A fitted model's guesses (not first-principles results).

When the interface between Ta(110) and rutile-type GeO2(110) is calculated with ML-r2SCAN+rVV10 (remark: this method failed a lab check), the reversible work per unit area to separate the interface into two free surfaces is 2.83 J/m^2.